Rough figures, taken from calculations and perturbed at random

approximate HSE06 gives Ti on Hf's site next to Zr on Hf's site in HfO2 (Pca21) a binding energy (positive if they attract) (Ti_Hf(0) + Zr_Hf(0) → Ti_Hf–Zr_Hf(0)) of -0.04 eV.